Predictions of a model fitted to DFT for possibly hypothetical materials.

With ML-r²SCAN, we obtain for hexagonal ordered SrCaGe$_{0.5}$Si$_{0.5}$ [P-6m2] a hole mass of 0.5 m_e. With ML-r²SCAN, we obtain for Cs2Hg(CO3)2 [C2/m] a hole mass of 1.8 m_e. Calculations on MnGePtBr8 [Cmce] with ML-r2SCAN+U+rVV10 yield a hole mass of 2.9 m_e. Calculations on triclinic Sn$_2$Mn$_2$O$_7$ [P-1] with ML-r²SCAN yield a hole mass of 5 m_e. Calculations on triclinic Y$_2$H$_2$FCl$_3$ [P-1] with ML-r2SCAN+rVV10 yield a hole mass of 2.5 m_e. Calculations on orthorhombic AcPoBr [Pmmn] with ML-r2SCAN+rVV10 yield a hole mass of 0.7 m_e. Calculations on Y2SrO4 [P21] with ML-r2SCAN+U yield a hole mass of 4 m_e. With ML-r²SCAN, we obtain for tetragonal SrZrN$_2$ [P4/nmm] a hole mass of 0.7 m_e. With ML-r2SCAN+rVV10, we obtain for rhombohedral C$_{12}$H$_9$O$_3$PSe [R3c] a hole mass of 8 m_e. Calculations on monoclinic K$_2$Pr$_4$O$_2$Cl$_9$ [P2$_1$/m] with ML-r2SCAN+rVV10 yield a hole mass of 8 m_e. With ML-r2SCAN+rVV10, we obtain for monoclinic C$_4$H$_4$N$_2$ [P2$_1$/c] a hole mass of 4 m_e. Calculations on Rb3AlS3 [C2/m] with ML-r2SCAN+rVV10 yield a hole mass of 6 m_e. With ML-r2SCAN+rVV10, we obtain for Ba3Sr3TeSe3S2 [Imm2] a hole mass of 0.8 m_e. With ML-r²SCAN, we obtain for BaRh2O4 [Pmmn] a hole mass of 5 m_e. Calculations on H29C28N5ClO6 [P-1] with ML-r2SCAN+rVV10 yield a hole mass of 13 m_e. Calculations on rhombohedral RbCeTeS [R3m] with ML-r2SCAN+rVV10 yield a hole mass of 22 m_e. Calculations on trigonal TcIrSi$_3$ [P3m1] with ML-r²SCAN yield a hole mass of 0.6 m_e. Calculations on Ag2ThF6 [P-62m] with ML-r2SCAN+rVV10 yield a hole mass of 12 m_e. Calculations on monoclinic Ba$_3$LuAl$_2$O$_8$ [C2/m] with ML-r²SCAN yield a hole mass of 2.9 m_e. Calculations on orthorhombic PtTiO$_4$ [Cmmm] with ML-r²SCAN yield a hole mass of 1.6 m_e. With ML-r2SCAN+rVV10, we obtain for tetragonal ZnBe$_2$Se$_3$ [I-4m2] a hole mass of 0.6 m_e. Calculations on monoclinic NdV$_5$O$_{14}$ [P2$_1$/c] with ML-r²SCAN yield a hole mass of 12 m_e. With ML-r²SCAN, we obtain for monoclinic SrZnHf$_2$O$_6$ [C2/c] a hole mass of 2.4 m_e. Calculations on tetragonal Rb$_2$Na$_2$SiHg$_2$S$_6$ [I-42m] with ML-r2SCAN+rVV10 yield a hole mass of 1.9 m_e.